## GeO₄Si (P3₁21), N substituting for O, Δμ at the growth limit of lowest defect ΔHf
ML-r2SCAN with HSE06 band edges results
remark: further charges may be stable
defect formation enthalpy with the Fermi energy at midgap: 3.19 eV

## LuO₄Ta (C2/c), Sb substituting for Ta, Δμ at the growth limit of lowest defect ΔHf
ML-r2SCAN with HSE06 band edges results
remark: further charges may be stable
defect formation enthalpy with the Fermi energy at midgap: 0.23 eV